Q: What does ML-DFT-r2SCAN give for Mn5Ir intermetallic (space group P-62m)?
A: The average linear thermal expansivity at T = 300 K is 13 10⁻⁶/K.